Machine-learning estimates, not calculations

- Ge(111)/Rb2SnCl6(110): surrogate r2SCAN+rVV10 interface separation energy 0.52 J/m²
- CuTe(001)/hexagonal NbN(10-10): surrogate r2SCAN+rVV10 interface separation energy 0.37 J/m²